Na₂TaNbBi₄O₁₂ in P2₁, monoclinic by ML-r2SCAN+U => bulk modulus B 64 GPa
Ba₂CuS₂Br in R3̄m, rhombohedral, H interstitial by ML-r2SCAN with HSE06 band edges (remark: further charges may be stable) => transition level ε(0/-) measured from the VBM 1.66 eV